{"compound": "cubic Ca6ZrSe8", "space_group": "Fm-3m", "method": "ML-DFT-r2SCAN", "effective mass of a hole (m*_h) [m_0]": 0.88}